Estimates, from a fitted model

Columns: ML-estimated formation energy [eV/at.]; ML-estimated Debye temperature [kelvins]; ML-estimated mean atomic volume [Å³/atom]; ML-estimated thermal conductivity [W/(m K)]; ML-estimated melting point T_m [kelvin]
SnBr4O12 -0.23 233 15.6 1.80 560
Be2As -0.11 504 12.8 24.8 1501
NdEuO3 -3.60 374 15.0 3.62 2455
ScSbO4 -2.65 611 11.5 28.2 2121
Cs3Sb2Br6.99I2.01 -1.23 124 40 0.286 895
Cs6ZrCd2Cl14 -2.09 162 33 0.400 931
PbI4 -0.32 96.7 44 0.454 518
Ba2Al2Te5 -1.27 166 35 0.68 1269
BaGaGeF -1.83 267 22 2.17 1159
ErGa1.73Zn1.27 -0.52 321 18.5 25.2 1224
CdHFO -1.67 301 11.3 2.92 1022
SbCo5 -0.01 342 12.7 14.7 1429
GeIn3 (space group I-42m) -0.03 140 25 33.9 453
Ag3Sb2Br9 -0.58 121 30 0.275 551
MnZn4Pd2Se9 -0.62 223 23 1.71 1150
PPd -0.49 295 15.5 17.7 1154
IrZn -0.23 330 13.8 89 1725
EuH5WNO9 -1.60 295 10.9 1.67 717
Zr2S3 -1.83 362 20 14.1 1873
Cl2O5 -0.03 206 15.9 2.20 240
TeS2 0.00 177 26 1.79 567
RbBrO2F2 -1.16 184 18.5 0.70 484
K2CoO2 (space group I4/mmm) -1.43 267 19.5 2.26 1150
S(BrO)2 (space group Cc) -0.74 145 24 1.32 284